# ML estimates (not calculations)

ML-r2SCAN+rVV10 run on Fr2BeSe2 [C2/m], for T = 300 K finished: isotopically pure κph = 0.51 W/mK
ML-DFT (r2SCAN) run on soddyite (U2SiO8·2H2O), for T = 300 K finished: isotopically pure κph = 2.83 W/mK
ML-r2SCAN+rVV10 run on Tl2SnBi2Se6 [P-3], at 300 K finished: isotopically pure κph = 0.61 W/mK
ML-DFT (r2SCAN) run on La2Si2AgBPdO10 [R-3], for T = 300 K finished: isotopically pure κph = 1.87 W/mK
ML-r2SCAN+rVV10 run on Ca3Ga2O6 [R-3m], for T = 300 K finished: isotopically pure κph = 3.6 W/mK
ML-r2SCAN+U run on Co2FeSbO6 [R3], for T = 300 K finished: isotopically pure κph = 10.5 W/mK
ML-r2SCAN+rVV10 run on Mg9Zn3Te4Se8 [Cc], for T = 300 K finished: isotopically pure κph = 7.1 W/mK
ML-r2SCAN+rVV10 run on ordered BeTe0.8Se0.2 [I-4m2], for T = 300 K finished: isotopically pure κph = 60 W/mK